ML estimates for possibly hypothetical materials (not first-principles results)

When Cu at infinite dilution in Sn (Fd3̄m) is calculated with ML-r2SCAN, the E_sol relative to the pure solute element is 1.29 eV.